Estimates from a network trained on simulations for possibly hypothetical materials (not simulated directly)

[ML-DFT-r2SCAN] Sc3Ti2GaSiO12 [P1], (010) surface, from the bulk band edges: ionization energy = 7.6 eV